Estimates, from a fitted model

For each compound: ML-estimated elastic constant C13 [GPa]; ML-estimated melting point [K]; ML-estimated average atomic volume [Å³/atom]; ML-estimated Debye characteristic temperature [K]
Li1 Mg1 N2 O1 = 36 1170 9.43 660
Al2 Mg1 Te4 = 23 1248 31.3 200
Fe1 Sb1 Sm1 Te1 = 38 1581 24.5 230
Cl0.06Gd0.94H3O3 (#176) = 41 934 9.08 380
Nb1 Pd2 = 120 1915 15.30 350
La1 Si3 = 61 1545 19.57 410
Ta0.05Nb0.95Si2 = 90 2219 14.55 670
Hg1 Mg1 Se2 = 38 1219 27.0 180